Estimated by a model fitted to DFT

I-42d CuAlTe2(110) on R-3m RbNdS2(0001) by ML-predicted r2SCAN+rVV10 => separation work 0.25 J/m2
Ir(111) (Fm-3m)/Pd(100) (Fm-3m) by ML-predicted r2SCAN+rVV10 => separation work 4.27 J/m2
CoSn(0001) (P6/mmm)/Cs(110) (Im-3m) by ML-predicted r2SCAN+rVV10 => separation work 0.94 J/m2
P6/mmm ThNi2(0001) on Fm-3m PbF2(111) by ML-predicted r2SCAN+rVV10 (remark: this method failed a lab check: work of separation) => separation work 1.32 J/m2
Be(10-10) (P63/mmc)/YTaO4(11-1) (P2/c) by ML-predicted r2SCAN+rVV10 (remark: this method failed a lab check: work of separation) => separation work 1.31 J/m2
P63/mmc Co(10-11) on Pnma CuSbS2(001) by ML-predicted r2SCAN+rVV10 (remark: this method failed a lab check: work of separation) => separation work 2.35 J/m2
Cu(110) (Fm-3m)/Ba2TiO4(001) (P21/c) by ML-predicted r2SCAN+rVV10 (remark: this method failed a lab check: work of separation) => separation work 0.88 J/m2
PbTiO3(110) (Pm-3m)/RbGeI3(110) (Pm-3m) by ML-predicted r2SCAN+rVV10 => separation work 0.28 J/m2